Surrogate-model predictions

Vacancy-assisted Cd on Si sites (with V_Si) carrying total charge 0 in SiC (4H) was studied in surrogate HSE06, where its migration energy equals 5.38 eV.